compound & symmetry & system & functional & remark & result \\
\hline
silicon(IV) sulfide & I$\bar{4}$2d, #122 & $\mathrm{B_{Si}}$ & an ML model of the study of a defect (r2SCAN, against HSE06's band edges) & further charges may be stable & defect formation energy for a midgap Fermi level, minimized over the allowed atomic chemical potentials 0.47 eV \\
single-layer SnS$_{2}$ supported on ZrC(100) & - & - & ML-r2SCAN+rVV10 & - & unrelaxed work of separation W$_{sep}$ 0.92 J m-2 \\
Zr$_{2}$BIn & P6$_{3}$/mmc, #194 & - & ML-r²SCAN & - & intraband plasma energy at the r2SCAN level 4.13 eV \\
interface of AlN with In$_{0.0625}$Al$_{0.375}$Ga$_{0.5625}$N, coherently strained to (0001)-oriented GaN & - & - & ML-HSE06 + SOC & this method failed a lab check & VBO (first layer relative to the second layer) -0.33 eV \\
Sn$_{2}$AlLa & P4/mmm, #123 & single Sn ↔ La site swap, charge: 0 & ML-r²SCAN & - & antisite pair formation energy (nearby sites) 2.07 eV \\
KPbMnBr5 & C2/c & - & ML-r2SCAN+U+rVV10 & - & CBM effective mass 1.42 mₑ \\
Be$_{8}$SiC$_{5}$ & P$\bar{4}$m2, #115 & - & ML-r²SCAN & - & formation enthalpy -0.20 eV/atom \\
amorphous silicon aluminum oxynitride (Al/(Si+Al) = 0.39, N/(N+O) = 0.18) & - & - & ML-r²SCAN & a learned potential made the glass & form. energy -2.59 eV/atom \\